Approximate values from a learned model for possibly hypothetical materials (not calculations):

Within ML-r²SCAN+rVV10, C12H34In12N4 (space group #2) is found to have a hole mass of 3.0 m_e.
DyScTe3O9 (space group P63/m) was studied in ML-DFT (r2SCAN), where its electronic permittivity by r2SCAN equals 3.7.